# Approximate values from a learned model (not first-principles results)

At the ML-r²SCAN+rVV10 shifted to the HSE06 gap level, BaGeTe3 (P21) shows a long-wavelength limit of the optical refractive index n∞ of 3.16.

At the ML-r2SCAN level, BaRaCa2Cr4O16 (Imm2) shows an energy distance from the lowest conduction band to the next of 0.01 eV.